# Values estimated by a neural network for possibly hypothetical materials

Calculations on the Sn_Bi defect in Bi₂Se₃ in Pnma, orthorhombic with ML-r2SCAN+rVV10 with HSE06 band edges (remark: further charges may be stable) yield a (0/1+) defect level above the top of the valence band of 0.68 eV.
With ML-r2SCAN meta-GGA, we obtain for Li on BeTe(001) an interfacial energy of -2.67 J/m^2.
With ML-r2SCAN+rVV10, we obtain for amorphous In-Hf-Si-O (cation ratio In:Hf:Si = 65:20:15) (remark: a learned potential made the glass) a volumetric mass density of 6.77 g/cc.
With ML-r2SCAN+rVV10, we obtain for monolayer PtTe2 on Ru(10-10) an unrelaxed W_sep of 2.34 J/m^2.
Calculations on Zr5Ge3Si in P63/mcm with ML-r2SCAN meta-GGA yield an estimated E_gap of 0.00 eV.
With ML-MS2, we obtain for AuPt3 in P4122 a ΔEf of 0.03 eV/atom.
With ML-r2SCAN meta-GGA, we obtain for the neutral V_Al defect in NaZnAl₂N₃ in P4/mbm, tetragonal (Al-rich limit) a defect formation energy of 7.55 eV.
With ML-r2SCAN+rVV10, we obtain for Ga₂GeTe in Pmn2₁, orthorhombic an estimated E_gap of 0.49 eV.
With ML-r2SCAN+rVV10, we obtain for HgAl₂Te₃Se in P1, triclinic an effective hole mass of 0.67 m0.
With ML-r2SCAN+rVV10, we obtain for NaBiSe₂ in P1, triclinic a me* of 0.31 m0.
With ML-r2SCAN+rVV10 with HSE06 band edges, we obtain for ML MoSi₂N₄ supported on titanium diselenide (remark: this method failed a lab check) an Ec − EF at the interface of 1.79 eV.
Calculations on a dilute Ni impurity in Cu with ML-r2SCAN meta-GGA yield an E_sol relative to the pure solute element of 0.08 eV.